Calculated results with some random noise added

- monoclinic HfO2, O_i-O_i pair: approximate HSE06 (remark: O_i–O_i(-4) may not be converged) binding energy (positive if they attract) (O_i(-2) + O_i(-2) → O_i–O_i(-4)) -0.22 eV
- α-Al2O3, nearest-neighbour pair of the Si-on-Al substitution and one C atom in place of a host O atom: approximate HSE06 0/-1 charge-state transition energy above the VBM 4.69 eV
- 4H-SiC, C-on-Si substitution directly beside one C atom in an interstitial position: approximate HSE06 energy gain upon C_Si(0) + C_i(+2) → C_Si–C_i(+2) 3.87 eV
- wurtzite GaN in P63mc, F_i-F_i pair: approximate HSE06 -1/-2 level below the conduction band minimum 0.88 eV